* Ca2PtAu (space group P21/m): ML-r²SCAN permittivity at 633 nm (ε2) 16
* MgTiF$_{6}$ (space group No. 225), (1 1 1) facet: ML-r²SCAN+U filled surface states above valence top 0.41 eV
* Sr5Y8Mn4O21 (space group I4/m): ML-r²SCAN+U shifted to the HSE06 gap refractive index at 589 nm (along c) 2.0
* Nb$_{3}$AuZn$_{2}$ (space group No. 123): ML-r²SCAN elastic constant (C33) 225 GPa
* Sc$_{3}$Rh$_{2}$Si$_{4}$ (space group No. 108): ML-r²SCAN width of hyperbolic range 0.00 eV
* CuNa4O6Te (space group C2): ML-HSE06 predicted band gap with spin-orbit coupling 3.7 eV
* Ca$_{4}$Pd$_{4}$O$_{5}$ (space group No. 87): ML-r²SCAN resistivity times mean free path 35 ×10⁻¹⁶ Ω m²
* KLiPaS$_{3}$ (space group No. 63): ML-r²SCAN cohesive energy 4.7 eV/atom
* Cu3Ga2 (space group P-3m1): ML-r²SCAN transverse sound speed 2.3 km/s
* Sr$_{2}$CoPdGa$_{4}$ (space group No. 38): ML-r²SCAN reflectance (450 nm) 44 %
* Mo$_{2}$Ru$_{5}$SiNi$_{2}$ (space group No. 127): ML-r²SCAN (remark: probably metallic, and in good metals electrons carry most of the heat) minimum lattice thermal conductivity 1.4 W/(m K)
* C18H14F2O4Zn (space group C2/c): ML-r²SCAN+rVV10 elastic constant (C44) 5 GPa